Estimates, from a fitted model

For each compound: ML-estimated Debye characteristic temperature [kelvins]; ML-estimated nanoindentation hardness [HV]; ML-estimated thermal conductivity [W/(cm K)]
AsMgSe3 211, 171, 0.019
STa3 276, 889, 0.028
Cs2S8Si3Zn 217, 223, 0.009
Co1.03Fe0.97CrGa 418, 517, 0.066
AuCo2Mn 299, 314, 0.51
Br6Rb3Yb 129, 69, 0.008
CrNdSb3 220, 302, 0.09
InIr (space group No. 62) 223, 412, 0.25
Ge2RuTb (space group No. 71) 292, 534, 0.077
I0.7H0.3 108, 62, 0.010
S6Si6Sr (space group No. 191) 357, 408, 0.020
Cd2EuSb4Zn3 185, 217, 0.012
Cu3GdO12Ru4 (space group No. 204) 477, 1267, 0.055
NdZnPb0.75Ge0.25 248, 268, 0.051
LaBiPd 209, 301, 0.017
O9Sr3Ta2Zn 364, 969, 0.023
Ga5NbPd 287, 467, 0.19
BErLiTi3 (space group No. 191) 358, 429, 0.076
NaNi(SO4)N·2H2O 436, 209, 0.016
Re0.51Mo0.49 377, 466, 0.38
MgZn13 335, 304, 0.59
GaSe3Yb 197, 314, 0.012
Sr2InTiO6 485, 924, 0.039
La4Ga6Si6Ir 338, 500, 0.13